ML-r2SCAN meta-GGA predicts that a neutral Rh vacancy in BaRh2Pb4S6 (Pbca) (Rh-rich) has a ΔE<sub>f</sub> of 2.32 eV. ML-r2SCAN+rVV10 predicts that CsNa<sub>5</sub>Bi<sub>2</sub> (P3m1) has a hole eff. mass of 1.35 m_0. ML-r2SCAN with HSE06 band edges gives the β-Ga<sub>2</sub>O<sub>3</sub>(001)/Sc<sub>3</sub>RuC<sub>4</sub> interface (remark: this method failed a lab check) a Schottky barrier Φ<sub>n</sub> of -0.14 eV. ML-r2SCAN meta-GGA predicts that Al<sub>2</sub>O<sub>3</sub> with a crystalline Zr<sub>3</sub>LuN<sub>4</sub> metal gate (remark: a learned potential made the glass) has an unrelaxed W<sub>sep</sub> of 1.65 J m-2. ML-r2SCAN+rVV10 gives amorphous C73H19Si8 at 2.399 g/cm³ (remark: a learned potential made the glass) a Young's modulus of 255 GPa. an ML model of a learned potential gives amorphous Si<sub>0.51</sub>Sr<sub>0.49</sub>O<sub>1.34</sub>N<sub>0.12</sub> a density of 3.59 g/cm3. ML-r2SCAN+rVV10 with HSE06 band edges predicts that Ta<sub>2</sub>O<sub>5</sub>(100) (C2/c) grown on Rb<sub>2</sub>O(111) (Fm-3m) has a valence band offset E<sub>v</sub>(Ta<sub>2</sub>O<sub>5</sub>) − E<sub>v</sub>(Rb<sub>2</sub>O) of -4.02 eV. ML-r2SCAN meta-GGA gives C<sub>6</sub>O<sub>11</sub>(OH)<sub>2</sub> (Imm2) (at T = 300 K) an isotopically pure lattice thermal conductivity of 3.16 W/mK.